Estimates for ideal, clean interfaces

Task: estimate the ML-r2SCAN+rVV10 result for bcc W(111) with a TaN(10-11) [P-6m2] overlayer.
Answer: work of separation 5.34 J/m²

Task: estimate the ML-r2SCAN+rVV10 result for C2/m CoGe(110) on Pbcn Mo2C(101).
Answer: work of separation 4.19 J/m²

Q: What does ML-r2SCAN+rVV10 give for R-3c LaCuO3(11-20) on P-62m TaN(10-11)?
A: The work of separation is 4.26 J/m².

Q: What does ML-r2SCAN+rVV10 give for P-3m1 SrMg2As2(0001) on P-3m1 HfSe2(0001)?
A: The work of separation is 0.46 J/m².

Q: What does ML-r2SCAN+rVV10 give for hexagonal PtSn(10-10) with a cubic BaNbO3(100) overlayer?
A: The work of separation is 1.33 J/m².

Task: estimate the ML-r2SCAN+rVV10 result for hexagonal Mg(0001) with a pyrochlore Bi2Ru2O7(111) overlayer.
Answer: work of separation 3.2 J/m²

Task: estimate the ML-r2SCAN+rVV10 result for ilmenite-type CaSnO3(10-14) with a tetragonal ZnGeAs2(110) overlayer.
Answer: work of separation 1.17 J/m²

Q: What does ML-r2SCAN+rVV10 give for Al(111) on TaSi2(10−11) (C40 structure) (remark: this method has passed no lab check, and failed one on pairs that react)?
A: The work of separation is 2.55 J/m².

Q: What does ML-r2SCAN+rVV10 give for hexagonal Na3Sb(0001) with a cubic Si(110) overlayer?
A: The work of separation is 0.74 J/m².

Q: What does ML-r2SCAN+rVV10 give for rhombohedral LiPb(10-11) with a tetragonal W2B(001) overlayer?
A: The work of separation is 2.55 J/m².

Q: What does ML-r2SCAN+rVV10 give for tetragonal Sn(100) with a rhombohedral B13C2(01-12) overlayer?
A: The work of separation is 1.9 J/m².

Task: estimate the ML-r2SCAN+rVV10 result for cubic SnTe(110) with an orthorhombic Hf3AlN(010) overlayer (remark: this method failed a lab check: work of separation).
Answer: work of separation 2.68 J/m²